Rough figures, taken from calculations and perturbed at random.

System: a film of InAs (110) (F-43m) on AgInS2 (101) (I-42d); functional: approximate r2SCAN+rVV10 with HSE06 band edges; valence band lineup (InAs measured from AgInS2): 0.81 eV.
Modelling a tin substitutional on gallium complexed with a nitrogen substitutional on arsenic in zinc-blende gallium monoarsenide with approximate HSE06, one finds that the binding energy (> 0 is attractive) for neutral defects is 0.12 eV.
In approximate HSE06, the binding energy (> 0 is attractive) for neutral defects associated with C on N's site next to F on N's site in wurtzite GaN (P63mc) is about 3.0 eV.
With the approximate HSE06 functional, the charge-state transition level (+1/+2) referenced to the VBM for interstitial O next to interstitial O in monoclinic HfO2 (P21/c) works out to about 1.07 eV.
For InxAl1−xAs (x = 0.75)/In0.6875Al0.3125As0.125P0.875, (001) orientation, at the in-plane lattice constant of InP, the valence band lineup (In0.75Al0.25As measured from In0.6875Al0.3125As0.125P0.875) at the approximate HSE06 + spin-orbit coupling level of theory is about 0.6 eV.
The approximate r²SCAN number for the charge-state transition level (-4/-3) referenced to the VBM of a carbon substitutional on silicon complexed with a boron substitutional on silicon in β-trisilicon tetranitride (remark: some electrons of B_Si–C_Si(-4) may be the host's own; B_Si–C_Si(-4) may not be converged) is 4.8 eV.
In the approximate HSE06 + spin-orbit coupling description of the S_Si defect at film site 12 of Si/a-Ti0.33Si0.67 interface sample 1 (coordination environment: 4 Ti, 4 Si), the impurity segregation energy from the bulk is -1.61 eV.
The entry for a fluorine substitutional on oxygen complexed with an aluminum substitutional on germanium in hexagonal germanium(IV) oxide records the approximate r²SCAN charge-state transition level (0/+1) referenced to the VBM as 0.4 eV.
The approximate HSE06 data give the binding energy (> 0 is attractive) for EF at the CBM for fluorine in an interstitial position complexed with a phosphorus substitutional on germanium in zinc-blende GeSi (F-43m, no. 216, an ordered alloy) (remark: F_i can rearrange into a lower defect) as about 0.71 eV.
Modelling a film of BaNb2O6 (010) (C2221) on Cu2SiSe3 (010) (Cc) with approximate r2SCAN+rVV10 with HSE06 band edges, one finds that the conduction band lineup (BaNb2O6 measured from Cu2SiSe3) is -0.68 eV.
The short answer is that the approximate r2SCAN (VASP, relaxed) impurity segregation energy from the bulk for Sn_Si at the a-Hf0.50Si0.50/Si contact (plane 4, site 1, 4 Si neighbours, sample 4) is 0.17 eV.
Density functional theory with approximate r²SCAN puts the metastable charge-state transition level (0/+1) referenced to the VBM for O on N's site next to Si on N's site in β-Si3N4 (P63/m) at about 1.03 eV.
The table lists the approximate HSE06 (VASP, unrelaxed, spin: True) impurity segregation energy from the bulk for Si-site Ga at the junction of amorphous Ti0.50Si0.50 with Si (wide sample no. 3, plane 2, site no. 6, local environment: 2 Ti, 4 Si) as about -1.4 eV.
Approximate r²SCAN puts the segregation energy E_seg from the In0.5Al0.5As interior for an interfacial Mn impurity occupying the Al, Ga or In site in the In0.5Al0.5As-on-In0.5Ga0.5As(001) heterostructure (1.44×10¹⁴ per cm²) at about -0.10 eV.
